compound, space group, case, theory, azimuthally averaged tensile surface stress [N/m]
hexagonal Y(OH)3, "P6_3/m, no. 176", (10-10)-oriented surface, ML-DFT (r2SCAN), 0.61
rhombohedral BaCa2Mg9, "R-3m, no. 166", (0001)-oriented surface, ML-DFT (r2SCAN), 0.45